Neural-network predictions (not simulated directly):

ML-r2SCAN+rVV10 gives Br4 F2 K2 Re1(110) surface (C2/m, No. 12) an ionization energy of 5.8 eV.